According to ML-r2SCAN+rVV10, amorphous Si₀.₄₅Y₀.₄₅B₀.₁O₁.₇₂ (remark: a learned potential made the glass) has a Young's modulus of elasticity of 88 GPa.
At the ML-r2SCAN+rVV10 level, amorphous Ga47Bi42Ti11 oxide (remark: a learned potential made the glass) shows a Young's modulus of elasticity of 67 GPa.
According to ML-r2SCAN+rVV10, amorphous La₀.₆₂Ga₀.₃₁Si₀.₀₇O₁.₅₄ (remark: a learned potential made the glass) has a Young's modulus of elasticity of 81 GPa.
At the ML-r2SCAN+rVV10 level, amorphous Si₀.₆₇Al₀.₁₈Ca₀.₁₅O₁.₇₆ (remark: a learned potential made the glass) shows a Young's modulus of elasticity of 72 GPa.
According to ML-r2SCAN+rVV10, amorphous Si₀.₄₄B₀.₃₆Na₀.₁₇Ti₀.₀₃O₁.₅₆ (remark: a learned potential made the glass) has a Young's modulus of elasticity of 43.3 GPa.
At the ML-r2SCAN+rVV10 level, amorphous Zr₀.₄₅Hf₀.₃B₀.₂₅O₁.₈₈ (remark: a learned potential made the glass) shows a Young's modulus of elasticity of 124 GPa.
At the ML-r2SCAN+rVV10 level, amorphous Te₀.₆Se₀.₃₅Si₀.₀₅ (remark: a learned potential made the glass) shows a Young's modulus of elasticity of 17.0 GPa.
At the ML-r2SCAN+rVV10 level, amorphous silicon-hydrogen (71 at.% Si and 29 at.% H, 2.391 g/cm3) (remark: a learned potential made the glass) shows a Young's modulus of elasticity of 109 GPa.
At the ML-r2SCAN+rVV10 level, amorphous As₀.₆₄S₀.₃₆ (remark: a learned potential made the glass) shows a Young's modulus of elasticity of 18.6 GPa.
At the ML-r2SCAN+rVV10 level, amorphous Se₀.₃₉Te₀.₂₅Ge₀.₂₃In₀.₁₃ (remark: a learned potential made the glass) shows a Young's modulus of elasticity of 23.7 GPa.
According to ML-r2SCAN+rVV10, amorphous S₀.₆Ge₀.₂₄Se₀.₁₆ (remark: a learned potential made the glass) has a Young's modulus of elasticity of 11.9 GPa.
According to ML-r2SCAN+rVV10, amorphous Se₀.₄S₀.₂₄As₀.₂Si₀.₁₆ (remark: a learned potential made the glass) has a Young's modulus of elasticity of 12.7 GPa.
At the ML-r2SCAN+rVV10 level, amorphous S-Se (50 at.% Se, balance S) (remark: a learned potential made the glass) shows a Young's modulus of elasticity of 11.1 GPa.
According to ML-r2SCAN+rVV10, amorphous Ta₀.₇₉Ti₀.₁₅Zr₀.₀₆O₂.₄ (remark: a learned potential made the glass) has a Young's modulus of elasticity of 96 GPa.
At the ML-r2SCAN+rVV10 level, amorphous hafnium magnesium silicon oxynitride (Mg/(Hf+Mg+Si) = 0.11, Si/(Hf+Mg+Si) = 0.09, N/(N+O) = 0.35) (remark: a learned potential made the glass) shows a Young's modulus of elasticity of 156 GPa.
According to ML-r2SCAN+rVV10, amorphous Si₀.₆₄Mo₀.₂₇W₀.₀₉ (2.505 g/cm3) (remark: a learned potential made the glass) has a Young's modulus of elasticity of 184 GPa.
At the ML-r2SCAN+rVV10 level, amorphous Hf52Sr36Y12 oxide (remark: a learned potential made the glass) shows a Young's modulus of elasticity of 95 GPa.
According to ML-r2SCAN+rVV10, amorphous Si₀.₇₉P₀.₁₃B₀.₀₈O₂.₀₂ (remark: a learned potential made the glass) has a Young's modulus of elasticity of 59 GPa.
According to ML-r2SCAN+rVV10, amorphous Ti₀.₅₁Si₀.₂₄Al₀.₁₅Zr₀.₁O₁.₉₃ (remark: a learned potential made the glass) has a Young's modulus of elasticity of 105 GPa.
According to ML-r2SCAN+rVV10, amorphous tellurium silicon aluminum oxynitride (Si/(Te+Si+Al) = 0.24, Al/(Te+Si+Al) = 0.21, N/(N+O) = 0.27) (remark: a learned potential made the glass) has a Young's modulus of elasticity of 71 GPa.
According to ML-r2SCAN+rVV10, amorphous silicon aluminum oxynitride (Al/(Si+Al) = 0.2, N/(N+O) = 0.5) (remark: a learned potential made the glass) has a Young's modulus of elasticity of 170 GPa.
According to ML-r2SCAN+rVV10, amorphous Sb27Ge4Se69 (remark: a learned potential made the glass) has a Young's modulus of elasticity of 18.4 GPa.
At the ML-r2SCAN+rVV10 level, amorphous Hf₀.₆₁Mg₀.₂₄Ti₀.₁₅O₁.₇₆ (remark: a learned potential made the glass) shows a Young's modulus of elasticity of 141 GPa.
At the ML-r2SCAN+rVV10 level, amorphous hafnium aluminum lanthanum yttrium oxynitride (Al/(Hf+Al+La+Y) = 0.2, La/(Hf+Al+La+Y) = 0.14, Y/(Hf+Al+La+Y) = 0.12, N/(N+O) = 0.41) (remark: a learned potential made the glass) shows a Young's modulus of elasticity of 133 GPa.